monoclinic La2Sn6HgTe10 in Cm; ML-r²SCAN+rVV10 shifted to the HSE06 gap; estimated energy difference ΔE (absorption onset minus band gap): 0.285 eV
KZn2(TlO3)I2 in R32; ML-r²SCAN shifted to the HSE06 gap; estimated energy difference ΔE (absorption onset minus band gap): 0.063 eV
monoclinic Zn3Fe2Cl8 in C2/m; ML-r²SCAN+U+rVV10 shifted to the HSE06 gap; estimated energy difference ΔE (absorption onset minus band gap): 0.475 eV
triclinic C5H4LiNO3P in P-1; ML-r²SCAN+rVV10 shifted to the HSE06 gap; estimated energy difference ΔE (absorption onset minus band gap): 0.074 eV
triclinic Cs4HfZrBrClF10 in P-1; ML-r²SCAN+rVV10 shifted to the HSE06 gap; estimated energy difference ΔE (absorption onset minus band gap): 0.083 eV
monoclinic SrBeGe2Te6 in C2/c; ML-r²SCAN shifted to the HSE06 gap; estimated energy difference ΔE (absorption onset minus band gap): 0.237 eV
orthorhombic Al2GeO5 in Pnma; ML-r²SCAN shifted to the HSE06 gap; estimated energy difference ΔE (absorption onset minus band gap): 0.205 eV
K2Pb(SO4)2 in R-3m; ML-r²SCAN shifted to the HSE06 gap with spin–orbit coupling; estimated energy difference ΔE (absorption onset minus band gap): 0.129 eV
orthorhombic CoAsS in Pbca; ML-r²SCAN shifted to the HSE06 gap; estimated energy difference ΔE (absorption onset minus band gap): 0.322 eV
monoclinic Y3W2SbO12 in Pc; ML-r²SCAN shifted to the HSE06 gap; estimated energy difference ΔE (absorption onset minus band gap): 0.175 eV
monoclinic BaGeH7AuF6 in C2/m; ML-r²SCAN+rVV10 shifted to the HSE06 gap; estimated energy difference ΔE (absorption onset minus band gap): 0.298 eV
orthorhombic H3As3O6 in Pnma; ML-r²SCAN+rVV10 shifted to the HSE06 gap; estimated energy difference ΔE (absorption onset minus band gap): 0.199 eV
Rb4SnPbBr6Cl4 in Cmc21; ML-r²SCAN+rVV10 shifted to the HSE06 gap; estimated energy difference ΔE (absorption onset minus band gap): 0.203 eV
trigonal KTlRe2O8 in P-3m1; ML-r²SCAN+rVV10 shifted to the HSE06 gap; estimated energy difference ΔE (absorption onset minus band gap): 0.075 eV
K2Cr3I8 in P4bm; ML-r²SCAN+U shifted to the HSE06 gap; estimated energy difference ΔE (absorption onset minus band gap): 0.111 eV
tetragonal BaSrCaH2S2 in I4mm; ML-r²SCAN+rVV10 shifted to the HSE06 gap; estimated energy difference ΔE (absorption onset minus band gap): 0.371 eV